Estimated by a model fitted to DFT

ML-predicted HSE06 gives Cd on Al's site next to La on Al's site in α-Al2O3 (R-3c) (remark: shallow levels aren't counted) a (0/+) CTL below the CBM of 7.36 eV. ML-HSE06 gives the complex formed by a Na interstitial defect and a Co interstitial defect (Na(i)–Co(i)) in diamond cubic Si (remark: shallow levels aren't counted) a (0/+) CTL above the VBM of 1.02 eV. ML-predicted HSE06 predicts that Ag on Si's site next to interstitial Si in Si2N2O (Cmc21) (remark: shallow levels aren't counted) has a (3-/2-) CTL below the CBM of 0.95 eV. ML-HSE06 predicts that the complex formed by B-site Y and B-site Mo (Y(B)–Mo(B)) in h-BN (remark: shallow levels aren't counted) has a (2-/-) CTL above the VBM of 5.53 eV. estimated HSE06 gives the complex formed by a Li interstitial defect and a missing Al atom (Li(i)–V(Al)) in rhombohedral perovskite LaAlO3 a binding energy E_b (isolated defects minus complex) for (V(Al)-Li(i))^{0} from V(Al)^{-} + Li(i)^{+} of 1.84 eV. ML-estimated HSE06 gives the complex formed by Ge-site Pd and Si-site P (Pd(Ge)–P(Si)) in zinc-blende SiGe (atomically ordered alloy) (remark: shallow levels aren't counted) a (-/0) CTL above the VBM of 0.66 eV. surrogate HSE06 gives the complex formed by a missing Mg atom and Mg-site In (V(Mg)–In(Mg)) in rock-salt MgO a binding energy E_b (isolated defects minus complex) for (In(Mg)-V(Mg))^{2+} from In(Mg)^{+} + V(Mg)^{+} of -0.09 eV. surrogate HSE06 predicts that the complex formed by Hf-site Nb and Hf-site In (Nb(Hf)–In(Hf)) in monoclinic HfO2 has a binding energy E_b (isolated defects minus complex) for neutral defects of 3.52 eV. ML-HSE06 predicts that the complex formed by a Mn interstitial defect and B-site Al (Mn(i)–Al(B)) in cubic BAs (F-43m, no. 216) (remark: shallow levels aren't counted) has a (0/+) CTL above the VBM of 1.29 eV. ML-predicted r2SCAN predicts that vacancy-mediated Re diffusion on the Ga sublattice in zinc-blende GaSb (2+ charge state) has a migration barrier of 1.82 eV. surrogate HSE06 gives the complex formed by a Mn interstitial defect and a missing In atom (Mn(i)–V(In)) in monoclinic InGaZnO4 (P2/m, no. 10) (atomically ordered alloy) (remark: shallow levels aren't counted) a (2+/3+) CTL above the VBM of 0.27 eV. ML-estimated r2SCAN gives vacancy-mediated Cd diffusion on the Ni sublattice in fluorite-type NiSi2 a migration barrier of 3.12 eV. ML-HSE06 gives vacancy-mediated Sn diffusion on the Si sublattice in 4H-SiC (2+ charge state) a migration barrier of 6.61 eV. ML-r2SCAN gives vacancy-mediated S diffusion on the C sublattice in diamond-cubic C (1+ charge state) a migration barrier of 7.74 eV. ML-estimated HSE06 predicts that the complex formed by Hf-site Y and Si-site Na (Y(Hf)–Na(Si)) in tetragonal HfSiO4 (I4_1/amd, no. 141) has a binding energy E_b (isolated defects minus complex) for (Na(Si)-Y(Hf))^{2+} from Na(Si)^{2+} + Y(Hf)^{0} of 0.52 eV. surrogate HSE06 gives S on O's site next to interstitial Li in alpha-quartz GeO2 (P3121) a binding energy E_b (isolated defects minus complex) for (S(O)-Li(i))^{+} from S(O)^{0} + Li(i)^{+} of 0.02 eV.